# Properties predicted by machine learning for possibly hypothetical materials (not simulated directly)

Task: estimate the ML-r²SCAN with HSE06 band edges result for Ni replacing O in GaIn3O6 (R-3, #148) (remark: further charges may be stable).
Answer: (0/1-) charge transition level above the VBM 3.07 eV